Output of a DFT surrogate for known or invented materials

At the ML-r²SCAN level, SrNdSc4S8 (space group #5) shows an E_f of -2.26 eV atom⁻¹.

According to ML-r2SCAN+rVV10, CeNI (space group P4/nmm) has an E_f of -1.80 eV atom⁻¹.

According to ML-r²SCAN, Nb2AsSe2 (space group #194) has an E_f of -0.90 eV atom⁻¹.

According to ML-r²SCAN, Ca2Ge2GaSn3 (space group #8) has an E_f of -0.34 eV atom⁻¹.

According to ML-r²SCAN, ScZr3C2S2 (space group #156) has an E_f of -1.55 eV atom⁻¹.

According to ML-r2SCAN+rVV10, In3As5F12 (space group #186) has an E_f of -2.04 eV atom⁻¹.

According to ML-r²SCAN, NaO2 (space group Cmcm) has an E_f of -0.82 eV atom⁻¹.

At the ML-r2SCAN+rVV10 level, La8In7GaSb8 (space group Pnma) shows an E_f of -0.97 eV atom⁻¹.

At the ML-r²SCAN level, Mo2CoSi3 (space group #143) shows an E_f of -0.40 eV atom⁻¹.

At the ML-r2SCAN+D4 level, La6(NAg2)2As5 (space group #14) shows an E_f of -1.20 eV atom⁻¹.

According to ML-r2SCAN+rVV10, C14H16N2O2 (space group P-3m1) has an E_f of -0.14 eV atom⁻¹.

According to ML-r²SCAN, YIn3N4 (space group #55) has an E_f of -0.47 eV atom⁻¹.

At the ML-GGA-PBEsol level, Ca4Ga15SiPt5Au3 (space group #123) shows an E_f of -0.61 eV atom⁻¹.

At the ML-r2SCAN+rVV10 level, Ni3BiSb4Au2 (space group #160) shows an E_f of -0.09 eV atom⁻¹.

According to ML-r²SCAN, LaMg8Zn4 (space group #139) has an E_f of -0.16 eV atom⁻¹.

According to ML-r2SCAN+rVV10, Ti6H3Cl2OCu (space group P21/c) has an E_f of -1.02 eV atom⁻¹.